Estimates for ideal, clean interfaces

fcc silver(100)/cubic lead selenide (100) / ML-r2SCAN+rVV10 (remark: this method failed a lab check: work of separation) / work of separation per unit area 1 J/m^2
Pnma SrY2O4(100) on Pnma SrZnO2(100) / ML-r2SCAN+rVV10 / work of separation per unit area 2.4 J/m^2
tetragonal Pt₃Ge(101)/hexagonal tungsten carbide (101̄0) / ML-r2SCAN+rVV10 / work of separation per unit area 3.5 J/m^2
tetragonal zirconium silicon sulfide (001)/cubic titanium nitride (100) / ML-r2SCAN+rVV10 / work of separation per unit area 0.9 J/m^2
hexagonal titanium monoselenide (101̄0)/cubic LuRh₂(110) / ML-r2SCAN+rVV10 / work of separation per unit area 2.6 J/m^2
P6/mmm YCu5(10-10) on P63mc ZnO(11-20) / ML-r2SCAN+rVV10 (remark: this method failed a lab check: work of separation) / work of separation per unit area 2.4 J/m^2
bcc lithium(100)/orthorhombic calcium titanate (010) / ML-r2SCAN+rVV10 (remark: this method failed a lab check: work of separation) / work of separation per unit area 1.8 J/m^2
tetragonal Cu₂CdSiTe₄(001)/cubic SnF₃(100) / ML-r2SCAN+rVV10 / work of separation per unit area 0.4 J/m^2
kagome CoSn(101̄0)/chalcopyrite CaGeN₂(100) / ML-r2SCAN+rVV10 (remark: this method failed a lab check: work of separation) / work of separation per unit area 2.2 J/m^2
P63/mmc NiAs(10-10) on P63/mmc AlTi4N3(0001) / ML-r2SCAN+rVV10 / work of separation per unit area 3.7 J/m^2
cubic scandium antimonide (100)/cubic gallium phosphide (100) / ML-r2SCAN+rVV10 (remark: this method failed a lab check: work of separation) / work of separation per unit area 0.7 J/m^2
P63/mmc LiO(0001) on P63mc AlN(0001)B / ML-r2SCAN+rVV10 / work of separation per unit area 2.5 J/m^2
P63/mmc Ta2AlC(0001) on I4/mmm TaNi2(112) / ML-r2SCAN+rVV10 / work of separation per unit area 5.3 J/m^2
orthorhombic V₆Si₅(010)/hexagonal hafnium diboride (101̄1) / ML-r2SCAN+rVV10 / work of separation per unit area 3.9 J/m^2
cubic TbHg(111)/rock-salt sodium iodide (110) / ML-r2SCAN+rVV10 (remark: this method failed a lab check: work of separation) / work of separation per unit area 0.7 J/m^2
tetragonal strontium molybdate (001)/rhombohedral La₄Ti₃O₁₂(101̄4) / ML-r2SCAN+rVV10 / work of separation per unit area 1.1 J/m^2
tetragonal hafnium oxide (100)/tetragonal NiSi₃P₄(100) / ML-r2SCAN+rVV10 / work of separation per unit area 0.8 J/m^2
rhombohedral nickel carbide (101̄4)/cubic YPd₃(110) / ML-r2SCAN+rVV10 / work of separation per unit area 3.5 J/m^2
R-3m Ba2NF(0001) on F-43m ZnSe(111)B / ML-r2SCAN+rVV10 / work of separation per unit area 0.7 J/m^2
cubic yttrium antimonide (100)/cubic cesium bromide (110) / ML-r2SCAN+rVV10 (remark: this method failed a lab check: work of separation) / work of separation per unit area 0.3 J/m^2
Pmmn Cu3Al(001) on P6/mmm AlB2(10-11) / ML-r2SCAN+rVV10 / work of separation per unit area 2.6 J/m^2
hexagonal carbon(0001)/cubic iron(110) / ML-r2SCAN+rVV10 / work of separation per unit area 0.8 J/m^2
P21/m Ir4Si5(001) on I4/mmm Mn2Au(001) / ML-r2SCAN+rVV10 / work of separation per unit area 3.5 J/m^2
Cmcm Hf3AlN(010) on Fm-3m Na2Te(111) / ML-r2SCAN+rVV10 (remark: this method failed a lab check: work of separation) / work of separation per unit area 1 J/m^2